Machine-learning estimates, not calculations

SiC (silicon carbide) (P6₃mc), migration of the Zr_C–V_C pair, 4H, q=-1 / ML-estimated r2SCAN meta-GGA / migration barrier: 4.39 eV